These calculated values have been blurred a little, so none is exact

| formula | case | theory | binding energy (positive if they attract) (Ti_Ga(0) + Zn_Ga(-1) → Ti_Ga–Zn_Ga(-1)) [eV] |
|---|---|---|---|
| β-Ga2O3 | Ti on Ga's site next to Zn on Ga's site | approximate HSE06 | -0.04 |